YAlₓSc₁₋ₓO₃ (x = 0.5)/BiLuO₃ (substrate: SrTiO₃(001)) by an ML model of a dielectric-dependent hybrid with spin–orbit coupling (remark: this method failed a lab check) → hole barrier from the first layer into the second -1.3 eV
KTaO3/Ca0.5Pb0.5SnO3 on SrSnO3(001) by an ML model of a dielectric-dependent hybrid with spin–orbit coupling (remark: this method failed a lab check) → hole barrier from the first layer into the second -0.7 eV
strontium titanate/K₀.₅Na₀.₅Ta₀.₂₅Nb₀.₇₅O₃ (substrate: Ba₀.₅Sr₀.₅TiO₃(001)) by an ML model of a dielectric-dependent hybrid with spin–orbit coupling (remark: this method failed a lab check) → hole barrier from the first layer into the second 0.2 eV
barium stannate/SrZrₓHf₁₋ₓO₃ (x = 0.5) (substrate: PbZr₀.₅Ge₀.₅O₃(001)) by an ML model of a dielectric-dependent hybrid with spin–orbit coupling (remark: this method failed a lab check) → hole barrier from the first layer into the second -0.2 eV
SrZr0.25Hf0.75O3/Sr0.5Pb0.5ZrO3 on LaInO3(001) by an ML model of a dielectric-dependent hybrid with spin–orbit coupling (remark: this method failed a lab check) → hole barrier from the first layer into the second -1.3 eV
KₓNa₁₋ₓSbO₃ (x = 0.5)/potassium niobate (substrate: PrScO₃(001)) by an ML model of a dielectric-dependent hybrid with spin–orbit coupling (remark: this method failed a lab check) → hole barrier from the first layer into the second -0.4 eV
junction between BiAlxSc1−xO3 (x = 0.5) and Ba0.5Sr0.5Zr0.75Sn0.25O3 grown on KNbO3(001) by an ML model of a dielectric-dependent hybrid with spin–orbit coupling (remark: this method failed a lab check) → hole barrier from the first layer into the second 1.2 eV
KTaO3/NaTaO3 on K0.5Na0.5Ta0.5Nb0.5O3(001) by an ML model of a dielectric-dependent hybrid with spin–orbit coupling (remark: this method failed a lab check) → hole barrier from the first layer into the second 0.0 eV
β-AlInₓGa₁₋ₓO₃ (x = 0.5)/β-AlInₓGa₁₋ₓO₃ (x = 0.25) (substrate: β-Ga₂O₃(010)) by an ML model of a dielectric-dependent hybrid with spin–orbit coupling (remark: this method failed a lab check) → hole barrier from the first layer into the second 0.0 eV
CaZrₓSn₁₋ₓO₃ (x = 0.75)/SrₓPb₁₋ₓHfO₃ (x = 0.5) (substrate: BiScO₃(001)) by an ML model of a dielectric-dependent hybrid with spin–orbit coupling (remark: this method failed a lab check) → hole barrier from the first layer into the second -1.3 eV
BaₓCa₁₋ₓTiO₃ (x = 0.5)/SrSnₓTi₁₋ₓO₃ (x = 0.25) (substrate: AgNbO₃(001)) by an ML model of a dielectric-dependent hybrid with spin–orbit coupling (remark: this method failed a lab check) → hole barrier from the first layer into the second 0.3 eV
SrSnO3/SrHf0.25Ti0.75O3 on KNbO3(001) by an ML model of a dielectric-dependent hybrid with spin–orbit coupling (remark: this method failed a lab check) → hole barrier from the first layer into the second -0.8 eV
lanthanum indate/BiYO₃ (substrate: LaAlO₃(001)) by an ML model of a dielectric-dependent hybrid with spin–orbit coupling (remark: this method failed a lab check) → hole barrier from the first layer into the second -0.9 eV
sodium tantalate/KₓAg₁₋ₓNbO₃ (x = 0.5) (substrate: AgNbO₃(001)) by an ML model of a dielectric-dependent hybrid with spin–orbit coupling (remark: this method failed a lab check) → hole barrier from the first layer into the second -0.7 eV
LaₓBi₁₋ₓInO₃ (x = 0.5)/strontium stannate (substrate: Sr₀.₅Pb₀.₅TiO₃(001)) by an ML model of a dielectric-dependent hybrid with spin–orbit coupling (remark: this method failed a lab check) → hole barrier from the first layer into the second 1.6 eV
lead hafnate/Ba₀.₅Pb₀.₅Hf₀.₂₅Sn₀.₇₅O₃ (substrate: Sr₀.₅Pb₀.₅HfO₃(001)) by an ML model of a dielectric-dependent hybrid with spin–orbit coupling (remark: this method failed a lab check) → hole barrier from the first layer into the second 0.8 eV
β-(AlₓGa₁₋ₓ)₂O₃ (x = 0.125)/β-Al₁.₂₅In₀.₂₅Ga₀.₅O₃ (substrate: β-Al₁.₅In₀.₅O₃(001)) by an ML model of a dielectric-dependent hybrid with spin–orbit coupling (remark: this method failed a lab check) → hole barrier from the first layer into the second 0.2 eV
strontium stannate/BiGaO₃ (substrate: K₀.₅Ag₀.₅NbO₃(001)) by an ML model of a dielectric-dependent hybrid with spin–orbit coupling (remark: this method failed a lab check) → hole barrier from the first layer into the second -1.6 eV
strontium hafnate/BaZrₓTi₁₋ₓO₃ (x = 0.25) (substrate: PbSnO₃(001)) by an ML model of a dielectric-dependent hybrid with spin–orbit coupling (remark: this method failed a lab check) → hole barrier from the first layer into the second -0.6 eV
β-Al₀.₇₅In₀.₅Ga₀.₇₅O₃/β-Al₁.₅In₀.₂₅Ga₀.₂₅O₃ (substrate: β-Ga₂O₃(001)) by an ML model of a dielectric-dependent hybrid with spin–orbit coupling (remark: this method failed a lab check) → hole barrier from the first layer into the second 0.4 eV
β-Al₀.₇₅In₀.₅Ga₀.₇₅O₃/β-(AlₓGa₁₋ₓ)₂O₃ (x = 0.375) (substrate: β-Al₀.₅In₀.₅GaO₃(−201)) by an ML model of a dielectric-dependent hybrid with spin–orbit coupling (remark: this method failed a lab check) → hole barrier from the first layer into the second 0.2 eV
LaGaO3/SrZr0.5Hf0.5O3 on K0.5Ag0.5TaO3(001) by an ML model of a dielectric-dependent hybrid with spin–orbit coupling (remark: this method failed a lab check) → hole barrier from the first layer into the second 0.5 eV
β-Al1.5Ga0.5O3/β-Ga2O3 on β-Ga2O3(001) by an ML model of a dielectric-dependent hybrid with spin–orbit coupling (remark: this method failed a lab check) → hole barrier from the first layer into the second -0.3 eV
KNbO3/NaTaO3 on Ba0.5Pb0.5TiO3(001) by an ML model of a dielectric-dependent hybrid with spin–orbit coupling (remark: this method failed a lab check) → hole barrier from the first layer into the second 0.2 eV
β-(AlₓGa₁₋ₓ)₂O₃ (x = 0.375)/β-AlₓIn₁₋ₓGaO₃ (x = 0.75) (substrate: β-Ga₂O₃(010)) by an ML model of a dielectric-dependent hybrid with spin–orbit coupling (remark: this method failed a lab check) → hole barrier from the first layer into the second 0.0 eV
β-(AlₓGa₁₋ₓ)₂O₃ (x = 0.125)/β-Al₀.₇₅In₀.₅Ga₀.₇₅O₃ (substrate: β-Al₀.₅Ga₁.₅O₃(−201)) by an ML model of a dielectric-dependent hybrid with spin–orbit coupling (remark: this method failed a lab check) → hole barrier from the first layer into the second -0.4 eV
CaₓPb₁₋ₓHfO₃ (x = 0.5)/lead metastannate (substrate: BiGa₀.₇₅In₀.₂₅O₃(001)) by an ML model of a dielectric-dependent hybrid with spin–orbit coupling (remark: this method failed a lab check) → hole barrier from the first layer into the second 0.6 eV
Sr₀.₅Pb₀.₅Hf₀.₂₅Ti₀.₇₅O₃/strontium titanate (substrate: YAl₀.₂₅Lu₀.₇₅O₃(001)) by an ML model of a dielectric-dependent hybrid with spin–orbit coupling (remark: this method failed a lab check) → hole barrier from the first layer into the second 0.6 eV
lead metastannate/PbHfₓTi₁₋ₓO₃ (x = 0.25) (substrate: BaSnO₃(001)) by an ML model of a dielectric-dependent hybrid with spin–orbit coupling (remark: this method failed a lab check) → hole barrier from the first layer into the second -0.4 eV
sodium tantalate/potassium tantalate (substrate: KNb₀.₇₅Sb₀.₂₅O₃(001)) by an ML model of a dielectric-dependent hybrid with spin–orbit coupling (remark: this method failed a lab check) → hole barrier from the first layer into the second 0.0 eV
BaHfₓTi₁₋ₓO₃ (x = 0.75)/calcium stannate (substrate: PbTiO₃(001)) by an ML model of a dielectric-dependent hybrid with spin–orbit coupling (remark: this method failed a lab check) → hole barrier from the first layer into the second 0.6 eV
Sr₀.₅Pb₀.₅Zr₀.₂₅Sn₀.₇₅O₃/silver niobate (substrate: Ba₀.₅Pb₀.₅TiO₃(001)) by an ML model of a dielectric-dependent hybrid with spin–orbit coupling (remark: this method failed a lab check) → hole barrier from the first layer into the second -0.1 eV